Approximate values from a learned model

Calculations on Sr₁₇.₉Si₁₆.₇Ta₅.₂O₅₁.₇N₈.₄ glass with ML-DFT (r2SCAN) (remark: a learned potential made the glass) yield an estimated gap with tail states of 3.5 eV. With ML-DFT (r2SCAN), we obtain for the neutral point defect V_Sr in tetragonal strontium iron oxide (Sr₃Fe₂O₆) (I4/mmm, #139) (at the Sr-rich extreme) a formation energy of 7.5 eV. With ML-DFT (r2SCAN), we obtain for LiAgZn4Al2O8 (Pm) an estimated band gap of 1.3 eV. Calculations on the point defect Te_Zn in tetragonal zinc gallium telluride (ZnGa₂Te₄) (I-4, #82) with ML-r²SCAN with HSE06 band edges (remark: further charges may be stable) yield a transition level above valence band (0/-1) of 1.3 eV. With ML-DFT (r2SCAN), we obtain for SiO₂/HfO₂ (amorphous, dipole layer: Cs oxide) (remark: a learned potential made the glass; this method failed a lab check; the HfO2 is largely crystalline) a threshold shift of -2.19 V. Calculations on zirconium-gallium-indium-selenium glass (40 at.% Zr, 17 at.% Ga, 4 at.% In and 39 at.% Se) with ML-r²SCAN+rVV10 (remark: a learned potential made the glass) yield a density of 6.0 g/cm³. With ML-r²SCAN with HSE06 band edges, we obtain for the point defect C_As in monoclinic calcium titanium arsenide (Ca₃Ti₂As₄) (P2₁/c, #14) (optimal growth conditions for forming the defect) (remark: further charges may be stable) a formation energy with Fermi level in mid gap of 1.7 eV. Calculations on the (112) surface of orthorhombic Ga₂Te₂Se (Imm2, #44) with ML-r²SCAN+rVV10 yield an ionization potential of 5.8 eV. With ML-r²SCAN+rVV10, we obtain for C10H16F6N10O2Si (P-1) an electron effective mass of 7 m_e. Calculations on cubic LaN (100) covered by hexagonal PtSb (10-10) with ML-r²SCAN+rVV10 (remark: this method failed a lab check) yield a work of separation of 1.1 J/m². With ML-r²SCAN+rVV10, we obtain for a film of Ir (111) on tugarinovite-structured WO₂ (100) (remark: this method failed a lab check) a work of separation of 2.2 J/m². Calculations on Hf₁₆.₄Zr₁₀.₅Ta₃.₃Si₂.₆O₆₇.₂ glass with ML-r²SCAN+rVV10 (remark: a learned potential made the glass) yield a density of 7.5 g/cm³. Calculations on the interface of Al₀.₆₈₇₅Ga₀.₃₁₂₅As₀.₈₇₅Sb₀.₁₂₅ with GaAs₁₋ₓPₓ (x = 0.75), (001) orientation, at the in-plane lattice constant of GaAs with ML-HSE06+SOC (remark: this method failed a lab check) yield a hole barrier from the first layer into the second of 0.1 eV. With ML-r²SCAN+rVV10, we obtain for Y3IrO (Cmcm) a bulk modulus of 102 GPa. Calculations on AlSiS (R-3m) (temperature: 300) with ML-r²SCAN+rVV10 yield a mean lattice thermal conductivity with one isotope of each element at 300 K by the Boltzmann equation in r2SCAN of 32 W/(m K). With ML-DFT (r2SCAN), we obtain for tetragonal MnFeZn₄ intermetallic (P4/mmm, #123) a bulk modulus of 102 GPa.